Approximate values from a learned model (not first-principles results):

Q: What does ML-DFT-r2SCAN give for Cr₂N [P3̄1m, trigonal]?
A: The estimated band gap Eg is 0.00 eV.